Approximate values from a learned model for known or invented materials (not first-principles results):

Calculations on 1L ZrNCl in contact with WSi2 (110) with ML-r2SCAN+rVV10 yield a unrelaxed work of separation of 0.38 J/m².
Calculations on 1L MoTe2 in contact with Pt3Sn (111) with ML-r2SCAN+rVV10 yield a unrelaxed work of separation of 1.14 J/m².
With ML-r2SCAN+rVV10, we obtain for monolayer α-In2Se3 (octahedral In down) on CoSi2(110) a unrelaxed work of separation of 2.01 J/m².
Calculations on 1L PtTe2 in contact with RuAl (110) with ML-r2SCAN+rVV10 yield a unrelaxed work of separation of 1.86 J/m².
Calculations on 1L h-BN in contact with ZrSiTe with ML-r2SCAN+rVV10 yield a unrelaxed work of separation of 0.25 J/m².
Calculations on 1L ZrS3 in contact with NiTe2 with ML-r2SCAN+rVV10 yield a unrelaxed work of separation of 0.30 J/m².
Calculations on monolayer antimonene on Nb2CS2 with ML-r2SCAN+rVV10 yield a unrelaxed work of separation of 0.30 J/m².
Calculations on monolayer GaTe on Sc(10-10) with ML-r2SCAN+rVV10 yield a unrelaxed work of separation of 4.79 J/m².
Calculations on 1L ZrS2 in contact with TaN (100) with ML-r2SCAN+rVV10 yield a unrelaxed work of separation of 2.10 J/m².
Calculations on 1L WSSe (S side down) in contact with NbSe2 with ML-r2SCAN+rVV10 yield a unrelaxed work of separation of 0.30 J/m².
Calculations on 1L TiS3 in contact with IrO2 (110) with ML-r2SCAN+rVV10 yield a unrelaxed work of separation of 1.40 J/m².
With ML-r2SCAN+rVV10, we obtain for 1L α-In2Se3 (octahedral In down) in contact with NbN (100) a unrelaxed work of separation of 1.88 J/m².
With ML-r2SCAN+rVV10, we obtain for 1L PtTe2 in contact with Pd (111) a unrelaxed work of separation of 1.93 J/m².
Calculations on 1L arsenene in contact with NiAl (110) with ML-r2SCAN+rVV10 yield a unrelaxed work of separation of 1.11 J/m².
Calculations on 1L MoS2 in contact with Rh (111) with ML-r2SCAN+rVV10 yield a unrelaxed work of separation of 1.67 J/m².
With ML-r2SCAN+rVV10, we obtain for 1L PdS2 in contact with VTe2 a unrelaxed work of separation of 0.29 J/m².
With ML-r2SCAN+rVV10, we obtain for 1L GaTe in contact with Co (10-10) a unrelaxed work of separation of 1.02 J/m².
Calculations on 1L PbI2 in contact with Ru (11-20) with ML-r2SCAN+rVV10 yield a unrelaxed work of separation of 1.76 J/m².
Calculations on monolayer PbI2 on Ta(110) with ML-r2SCAN+rVV10 yield a unrelaxed work of separation of 2.30 J/m².
With ML-r2SCAN+rVV10, we obtain for 1L GaS in contact with VN (100) a unrelaxed work of separation of 0.49 J/m².
Calculations on monolayer BiOCl on Cr(110) with ML-r2SCAN+rVV10 yield a unrelaxed work of separation of 1.52 J/m².
With ML-r2SCAN+rVV10, we obtain for 1L ZrS2 in contact with Cd (10-10) a unrelaxed work of separation of 0.52 J/m².
With ML-r2SCAN+rVV10, we obtain for 1L MoSe2 in contact with AuIn2 (111) a unrelaxed work of separation of 0.44 J/m².
With ML-r2SCAN+rVV10, we obtain for 1L MoTe2 in contact with IrO2 (110) a unrelaxed work of separation of 0.55 J/m².